ML-r2SCAN meta-GGA predicts that the (101) face of FeCoGe₂ (P2₁) has an E_surf of 1.17 J/m^2.
ML-r2SCAN+rVV10 gives the (100) surface of NpRuBr8 (P4/m) an E_surf of 0.15 J/m^2.
ML-r2SCAN meta-GGA predicts that the (001) face of paralaurionite (lead hydroxychloride) has an E_surf of 0.19 J/m^2.
ML-r2SCAN meta-GGA predicts that the (201̄) face of CaAlC₂ (C2/m) has an E_surf of 0.98 J/m^2.
ML-r2SCAN meta-GGA predicts that the (302) face of MnIrGa (Pnma) has an E_surf of 1.62 J/m^2.
ML-r2SCAN+rVV10 gives the (101) face of strontium disulfide (I4/mcm) an E_surf of 0.73 J/m^2.
ML-r2SCAN+D4 gives the (100) face of Cs₂LaAs₃O₈ (P1̄) an E_surf of 0.26 J/m^2.
ML-r2SCAN+rVV10 predicts that the (101) face of CdGa₂SiAs₄ (P222₁) has an E_surf of 0.82 J/m^2.